| formula | symmetry | system | method | surface energy γ [J/m2] |
|---|---|---|---|---|
| orthorhombic SrVO3Cl (001) surface | Pnma | - | ML-r2SCAN+rVV10 | 0.40 |
| MgZnF4 | I41cd | (101) surface | ML-r²SCAN | 0.71 |
| tetragonal Lu2Zn4HfO4Se5 (100) surface | I-4m2 | - | ML-r²SCAN | 0.71 |
| CaYAgTe3 | Cmcm | (001) surface | ML-r2SCAN+rVV10 | 0.54 |
| tetragonal LaThC (101) surface | P4/nmm | - | ML-r²SCAN | 0.82 |
| Cs2HfW2SeO12 | C2/m | (101) surface | ML-r²SCAN | 0.71 |
| monoclinic Ba7HfO2(O2)7 (010) surface | Cm | - | ML-GGA-PBEsol | 0.58 |
| tetragonal AgCrF6 (112) surface | P42/mcm | - | ML-r2SCAN+U+rVV10 | 0.38 |
| trigonal La18Hg3Ge6Bi2Te9P7 (0001) surface | P3m1 | - | ML-r2SCAN+rVV10 | 0.50 |
| Na2ZrSe2 | P-3m1 | (01-12) surface | ML-r2SCAN+rVV10 | 0.34 |
| Sr3Ti2O7 | P4/mmm | (102) surface | ML-r²SCAN | 1.15 |
| LiSN3 | P-1 | (100) surface | ML-r2SCAN+rVV10 | 0.24 |